formula & functional & remark & Schottky barrier height for electrons [eV] \\
\hline
tetragonal Ti5Si4(001)/YTaTe4(001) (P2/c) & ML-r2SCAN+rVV10 with HSE06 band edges & this method failed a lab check & 0.19 \\
cubic NiAl(110)/cubic AlAs(100) & ML-r2SCAN+rVV10 with HSE06 band edges & this method failed a lab check & 1.10 \\
P63/mmc CuS(0001) on P63/mmc SrIn2P2(0001) & ML-r2SCAN+rVV10 with HSE06 band edges & this method failed a lab check & 0.87 \\
cubic ScAl3(111)/monoclinic Y2SiO5(20-1) & ML-r2SCAN+rVV10 with HSE06 band edges & this method failed a lab check & 1.93 \\
hexagonal Ti2AlC(0001)/cubic InSb(110) & ML-r2SCAN+rVV10 with HSE06 band edges & this method failed a lab check & -0.27 \\
fcc Al(111)/perovskite YCrO3(100) & ML-r2SCAN+rVV10 with HSE06 band edges & this method failed a lab check & 1.49 \\
fcc Pt(111)/orthorhombic BaCO3(001) & ML-r2SCAN+rVV10 with HSE06 band edges & this method failed a lab check & 4.53 \\
fcc Ag(111)/tetragonal ZnGa2Se4(100) & ML-r2SCAN+rVV10 with HSE06 band edges & this method failed a lab check & 1.19 \\